Note: every value here is a machine-learned estimate of the named method's result; none was calculated or measured. Some random noise has been added.

ML-estimated HSE06 binding energy (cost of moving the two defects far apart, all species neutral) for Ga on the Si sublattice in the first coordination shell of Na at an interstitial site in SiGe, ordered as zinc blende (the real alloy is random): about 1.7 eV.
With exchange and correlation described by ML-estimated HSE06, the pairing energy (isolated neutral defects minus neutral pair, positive if bound) for a single Zn interstitial adjacent to Au substituting for Si in SiGe is 1.9 eV.
ML-estimated HSE06 | substitutional Cr on the Si site in the first coordination shell of N on the Si sublattice in SiGe, ordered as zinc blende (the real alloy is random) | pair binding energy (energy of the isolated neutral defects minus that of the neutral pair) | 1.23 eV
This section concerns a single Ca atom replacing Si immediately neighbouring Pt on a host lattice site in silicon, whose neutral-pair binding energy in ML-estimated HSE06 is 1.37 eV.
The ML-estimated HSE06 result for the interstitial-to-cluster binding energy of an extra vanadium atom between lattice sites bound to a cluster of three Al substituted next to a vacancy in Si (remark: all defects neutral) is 2.1 eV.
The ML-estimated HSE06 result for the binding energy (drop in energy from two distant neutral defects to one neutral pair) of one Au atom in place of a host Ge atom immediately neighbouring interstitial Fe in SiGe is 1.0 eV.
Going by ML-estimated HSE06, the trapping energy (energy released when the neutral cluster binds one more neutral interstitial) for interstitial S attached to a complex of one vacancy and one Sb on adjoining lattice sites in germanium should be about 2.74 eV.
With the ML-estimated HSE06 functional, the total binding energy for a vacancy with two Sb and one Al on neighbouring lattice sites in germanium (remark: all defects neutral) works out to 3.7 eV.
For interstitial Cu attached to a vacant site bordered by four As in substitutional positions in Si (Fd-3m), we find the ML-estimated HSE06 interstitial detachment energy (cost of moving the added interstitial far from the cluster, all species neutral) to be 3.1 eV.
